4H-SiC/a-B0.9Al0.1O1.5 interface by ML-r²SCAN with hybrid band edges (remark: a learned potential made the glass; this method failed a lab check) => electron barrier 3.34 eV
monolayer MoS2/a-Al0.9Nd0.1O0.91N0.39 interface by ML-r²SCAN with hybrid band edges (remark: a learned potential made the glass; this method failed a lab check; 4f levels left out) => electron barrier 2.26 eV